orthorhombic SnPoSe₂S₈ in Ima2; ML-r2SCAN shifted to the HSE06 gap+SOC; direct absorption at 589 nm: 10.6 per μm